Neural-network predictions for possibly hypothetical materials (not first-principles results)

## LiRhO2 in R-3m, No. 166
ML-r2SCAN results
static permittivity: 21

## ZnAl2Te2Se2 in P1, No. 1
ML-r²SCAN and r²SCAN+rVV10 results
static permittivity: 9

## Sr4PdO6 in R-3c
ML-r2SCAN results
static permittivity: 15

## Cs2TeBr6 in Fm-3m, No. 225
ML-r²SCAN and r²SCAN+rVV10 results
static permittivity: 7

## Li8SnO6 in P63cm, No. 185
ML-r2SCAN results
static permittivity: 8

## C8H5BrO4 in P-1
ML-r2SCAN results
static permittivity: 4.5

## Lu2Al4Zn3Ga2O15 in Cc
ML-r2SCAN results
static permittivity: 11

## AgPdTi2F11 in I41/a, No. 88
ML-r2SCAN results
static permittivity: 9